At the ML-r²SCAN level, triclinic dipotassium dimolybdate (No. 2) shows a predicted lowest direct bandgap of 3.89 eV.

According to ML-HSE06, monoclinic Ba2SrGa6Si2O16 (No. 5) has a predicted lowest direct bandgap of 5.20 eV.

According to ML-r²SCAN+rVV10, monoclinic Rb3Be2TaO6 (No. 12) has a predicted lowest direct bandgap of 4.24 eV.

At the ML-r²SCANh level, rhombohedral KSb2O4H2Te2 (No. 148) shows a predicted lowest direct bandgap of 1.40 eV.

According to ML-HSE06, tetragonal K2NiSnSe4 (No. 140) has a predicted lowest direct bandgap of 2.37 eV.

According to ML-HSEsol, orthorhombic zinc silicon diarsenide (No. 26) has a predicted lowest direct bandgap of 1.03 eV.

According to ML-r²SCAN+rVV10, triclinic C38H30Zr2Te2 (No. 2) has a predicted lowest direct bandgap of 1.57 eV.

According to ML-HSE06, rhombohedral Ag3TeO3Br (No. 160) has a predicted lowest direct bandgap of 2.63 eV.

According to ML-r²SCAN+rVV10, triclinic C16H17ClN2O3 (No. 2) has a predicted lowest direct bandgap of 2.71 eV.

According to ML-HSE06, rhombohedral KTlCl3 (No. 148) has a predicted lowest direct bandgap of 2.85 eV.

According to ML-HSE06, Cs4SrNb2AtO18 (Im-3) has a predicted lowest direct bandgap of 1.86 eV.

At the ML-HSE06 level, orthorhombic CdIn2I2Cl2 (No. 36) shows a predicted lowest direct bandgap of 2.85 eV.

At the ML-HSE06 level, orthorhombic LiTl3S2 (No. 26) shows a predicted lowest direct bandgap of 1.72 eV.

At the ML-HSE06 level, InBrCl4 (C2/c) shows a predicted lowest direct bandgap of 3.81 eV.

According to ML-HSE06, monoclinic Li4ZnTeO2 (No. 4) has a predicted lowest direct bandgap of 3.33 eV.

At the ML-HSE06 level, trigonal CuMoNbO6 (No. 163) shows a predicted lowest direct bandgap of 1.44 eV.

At the ML-r²SCAN+rVV10 level, monoclinic GaZnI6 (No. 12) shows a predicted lowest direct bandgap of 0.98 eV.

According to ML-HSE06, CdTe2O6H2 (P-3) has a predicted lowest direct bandgap of 4.78 eV.

According to ML-r²SCAN+U, Rb7Fe8Ge15O44(AsO4) (P1) has a predicted lowest direct bandgap of 2.82 eV.

At the ML-r²SCAN0 level, cubic Hg3ZnS4 (No. 215) shows a predicted lowest direct bandgap of 1.28 eV.

According to ML-HSE06, monoclinic Ag3Cr3ZrS8 (No. 8) has a predicted lowest direct bandgap of 1.98 eV.

According to ML-r²SCAN+rVV10, monoclinic Rb3KCs2Br6 (No. 12) has a predicted lowest direct bandgap of 4.93 eV.

At the ML-r²SCAN level, trigonal KTlW2O8 (No. 164) shows a predicted lowest direct bandgap of 4.06 eV.

At the ML-HSE06 level, BeGa2GeAs4 (I-42m) shows a predicted lowest direct bandgap of 1.40 eV.

At the ML-r²SCAN level, tetragonal Ce3Hf2Ge4N11 (No. 85) shows a predicted lowest direct bandgap of 0.57 eV.

According to ML-r²SCAN, RbSc(SeO4)2 (P-3) has a predicted lowest direct bandgap of 4.89 eV.

At the ML-HSE06 level, monoclinic BeYInSnO6 (No. 7) shows a predicted lowest direct bandgap of 4.69 eV.

At the ML-r²SCAN+rVV10 level, triclinic Nb2Bi4H28C20O17 (No. 2) shows a predicted lowest direct bandgap of 3.06 eV.

At the ML-HSE06 level, monoclinic Cs2Al2In9Se12Br11 (No. 14) shows a predicted lowest direct bandgap of 2.77 eV.

At the ML-r²SCAN level, rhombohedral RbBe2(SmO3)F2 (No. 167) (remark: 4f levels left out) shows a predicted lowest direct bandgap of 5.77 eV.

According to ML-HSE06, Cd2Hf3O8 (C2/m) has a predicted lowest direct bandgap of 4.61 eV.

At the ML-r²SCAN+rVV10 level, Rb2LiU2Se6 (C2/m) shows a predicted lowest direct bandgap of 0.33 eV.